ML-DFT (r2SCAN) gives Pt2AgNi5Co3Zn9 in No. 26 a plasma frequency of 3.87 eV.

ML-DFT (r2SCAN) gives Pb12La2SrBa in No. 44 a plasma frequency of 4.10 eV.

ML-r2SCAN, from the Fermi surface predicts that W7Ta21Sc7N36 in No. 157 has a mean plasma frequency of 2.75 eV.

ML-DFT (r2SCAN) gives Zr3Ti8Rh in R3m a plasma frequency of 2.12 eV.